Machine-learning estimates for materials that may not exist (not first-principles results).

- monoclinic InPTe₂S₂ (C2): ML-r2SCAN+rVV10 and r2SCAN Fröhlich α (holes) 0.85
- triclinic indium niobium oxide (InNbO₃) (P1̄): ML-DFT-r2SCAN Fröhlich α (holes) 2.18
- trigonal potassium hafnium magnesium selenide (K₃HfMg₇Se₉) (P3̄m1): ML-DFT-r2SCAN Fröhlich α (holes) 3.8
- orthorhombic strontium calcium sulfide (Sr₂CaS₃) (Immm): ML-r2SCAN+rVV10 and r2SCAN Fröhlich α (holes) 2.22
- orthorhombic scandium copper sulfide (ScCuS₂) (P2₁2₁2₁): ML-DFT-r2SCAN Fröhlich α (holes) 1.00
- rhombohedral Ba₂Ca(BO₃)₂ (R3̄m): ML-DFT-r2SCAN Fröhlich α (holes) 5.5
- tetragonal copper aluminum titanium selenide (Cu₂AlTiSe₄) (I4̄): ML-DFT-r2SCAN Fröhlich α (holes) 0.73
- monoclinic Ti₂ON₂ (C2/m): ML-DFT-r2SCAN Fröhlich α (holes) 1.14
- monoclinic BiPSe₂S₂ (C2): ML-r2SCAN+rVV10 and r2SCAN Fröhlich α (holes) 1.79
- tetragonal Sr₄SbAsO (I4mm): ML-r2SCAN+rVV10 and r2SCAN Fröhlich α (holes) 1.66
- triclinic BiSi₃Ge₂ (P1): ML-DFT-r2SCAN Fröhlich α (holes) 0.0307
- monoclinic calcium pentafluoroaluminate (CaAlF₅) (C2/c): ML-DFT-r2SCAN Fröhlich α (holes) 13.8